formula & theory & remark & Young's modulus [GPa] \\
\hline
amorphous C83H17 at 2.518 g/cm³ & ML-r2SCAN+rVV10 & a learned potential made the glass & 391 \\